a-SiO<sub>2</sub>/a-HfO<sub>2</sub> (oxide layer: 50% Yb + 50% Zr)
functional: ML-r²SCAN
remark: a learned potential made the glass; this method failed a lab check; the HfO2 is largely crystalline
gate threshold voltage shift: -0.148 V

a-SiO<sub>2</sub>/a-HfO<sub>2</sub> (oxide layer: 75% Nb + 25% Th)
functional: ML-r²SCAN
remark: a learned potential made the glass; this method failed a lab check; the HfO2 is largely crystalline
gate threshold voltage shift: -0.201 V

a-SiO<sub>2</sub>/a-HfO<sub>2</sub> (oxide layer: 50% Al + 50% Ba)
functional: ML-r²SCAN
remark: a learned potential made the glass; this method failed a lab check; the HfO2 is largely crystalline
gate threshold voltage shift: -0.737 V

amorphous SiO2/HfO2 with an oxide layer of 50% Sr and 50% Nb, at 10.9×10¹⁴ cations/cm²
functional: ML-r²SCAN
remark: a learned potential made the glass; this method failed a lab check; the HfO2 is largely crystalline
gate threshold voltage shift: -0.661 V